ML estimates for materials that may not exist.

Calculations on monolayer BiOBr on TaN(110) with ML-r²SCAN+rVV10 with HSE06 band edges (remark: this method failed a lab check) yield a Schottky barrier to the conduction band of -0.52 eV.

With ML-r²SCAN+rVV10 with HSE06 band edges, we obtain for monolayer PdS2 on PdBi2 (remark: this method failed a lab check) a Schottky barrier to the conduction band of 0.40 eV.

Calculations on lead (100)/molybdenum diselenide monolayer with ML-r²SCAN+rVV10 with HSE06 band edges (remark: this method failed a lab check) yield a Schottky barrier to the conduction band of 0.52 eV.

With ML-r²SCAN+rVV10 with HSE06 band edges, we obtain for iron (110)/palladium disulfide monolayer (remark: this method failed a lab check) a Schottky barrier to the conduction band of 0.92 eV.

Calculations on iridium ditelluride/hafnium diselenide monolayer with ML-r²SCAN+rVV10 with HSE06 band edges (remark: this method failed a lab check) yield a Schottky barrier to the conduction band of 0.30 eV.

Calculations on monolayer SnS2 on Au(111) with ML-r²SCAN+rVV10 with HSE06 band edges (remark: this method failed a lab check) yield a Schottky barrier to the conduction band of 0.17 eV.

Calculations on monolayer WSi2N4 on Pt3Sn(111) with ML-r²SCAN+rVV10 with HSE06 band edges (remark: this method failed a lab check) yield a Schottky barrier to the conduction band of 1.56 eV.

Calculations on cadmium (10-10)/germanium selenide monolayer with ML-r²SCAN+rVV10 with HSE06 band edges (remark: this method failed a lab check) yield a Schottky barrier to the conduction band of 0.76 eV.

Calculations on rhodium (111)/gallium telluride monolayer with ML-r²SCAN+rVV10 with HSE06 band edges (remark: this method failed a lab check) yield a Schottky barrier to the conduction band of 0.87 eV.

With ML-r²SCAN+rVV10 with HSE06 band edges, we obtain for tin (100)/MoSi2N4 monolayer (remark: this method failed a lab check) a Schottky barrier to the conduction band of 0.44 eV.

With ML-r²SCAN+rVV10 with HSE06 band edges, we obtain for silver (111)/tungsten disulfide monolayer (remark: this method failed a lab check) a Schottky barrier to the conduction band of 0.42 eV.

Calculations on ruthenium (0001)/antimony telluride monolayer with ML-r²SCAN+rVV10 with HSE06 band edges (remark: this method failed a lab check) yield a Schottky barrier to the conduction band of -0.26 eV.

Calculations on niobium (110)/germanium selenide monolayer with ML-r²SCAN+rVV10 with HSE06 band edges (remark: this method failed a lab check) yield a Schottky barrier to the conduction band of 0.99 eV.

With ML-r²SCAN+rVV10 with HSE06 band edges, we obtain for indium (001)/bismuth telluride monolayer (remark: this method failed a lab check) a Schottky barrier to the conduction band of -0.75 eV.

With ML-r²SCAN+rVV10 with HSE06 band edges, we obtain for tantalum nitride (100)/WSSe monolayer (S side down) (remark: this method failed a lab check) a Schottky barrier to the conduction band of 0.42 eV.

Calculations on nickel disilicide (111)/tin monosulfide monolayer with ML-r²SCAN+rVV10 with HSE06 band edges (remark: this method failed a lab check) yield a Schottky barrier to the conduction band of 1.02 eV.

With ML-r²SCAN+rVV10 with HSE06 band edges, we obtain for platinum (100)/indium monoselenide monolayer (remark: this method failed a lab check) a Schottky barrier to the conduction band of 0.64 eV.

With ML-r²SCAN+rVV10 with HSE06 band edges, we obtain for rhodium ditelluride/lead iodide monolayer (remark: this method failed a lab check) a Schottky barrier to the conduction band of 0.78 eV.

Calculations on tantalum nitride (110)/molybdenum diselenide monolayer with ML-r²SCAN+rVV10 with HSE06 band edges (remark: this method failed a lab check) yield a Schottky barrier to the conduction band of 0.57 eV.

Calculations on rhodium (111)/platinum diselenide monolayer with ML-r²SCAN+rVV10 with HSE06 band edges (remark: this method failed a lab check) yield a Schottky barrier to the conduction band of 1.17 eV.

With ML-r²SCAN+rVV10 with HSE06 band edges, we obtain for aluminum (100)/MoSSe monolayer (S side down) (remark: this method failed a lab check) a Schottky barrier to the conduction band of 0.39 eV.

Calculations on iron (100)/zirconium diselenide monolayer with ML-r²SCAN+rVV10 with HSE06 band edges (remark: this method failed a lab check) yield a Schottky barrier to the conduction band of 0.30 eV.

With ML-r²SCAN+rVV10 with HSE06 band edges, we obtain for ruthenium aluminide (110)/platinum ditelluride monolayer (remark: this method failed a lab check) a Schottky barrier to the conduction band of 0.96 eV.

With ML-r²SCAN+rVV10 with HSE06 band edges, we obtain for tin (100)/h-BN monolayer (remark: this method failed a lab check) a Schottky barrier to the conduction band of 2.83 eV.

With ML-r²SCAN+rVV10 with HSE06 band edges, we obtain for molybdenum (111)/WSSe monolayer (S side down) (remark: this method failed a lab check) a Schottky barrier to the conduction band of 0.65 eV.

With ML-r²SCAN+rVV10 with HSE06 band edges, we obtain for thallium (10-10)/bismuth oxybromide monolayer (remark: this method failed a lab check) a Schottky barrier to the conduction band of -0.48 eV.

Calculations on titanium carbide (100)/gallium(II) sulfide monolayer with ML-r²SCAN+rVV10 with HSE06 band edges (remark: this method failed a lab check) yield a Schottky barrier to the conduction band of 0.73 eV.

Calculations on hafnium (10-10)/gallium telluride monolayer with ML-r²SCAN+rVV10 with HSE06 band edges (remark: this method failed a lab check) yield a Schottky barrier to the conduction band of 1.20 eV.

Calculations on indium (001)/germanium monosulfide monolayer with ML-r²SCAN+rVV10 with HSE06 band edges (remark: this method failed a lab check) yield a Schottky barrier to the conduction band of 0.85 eV.

With ML-r²SCAN+rVV10 with HSE06 band edges, we obtain for Ti2CCl2/WSi2N4 monolayer (remark: this method failed a lab check) a Schottky barrier to the conduction band of 2.00 eV.

Calculations on zirconium silicon selenide/molybdenum disulfide monolayer with ML-r²SCAN+rVV10 with HSE06 band edges (remark: this method failed a lab check) yield a Schottky barrier to the conduction band of 0.81 eV.

Calculations on tungsten (100)/germanium selenide monolayer with ML-r²SCAN+rVV10 with HSE06 band edges (remark: this method failed a lab check) yield a Schottky barrier to the conduction band of 0.99 eV.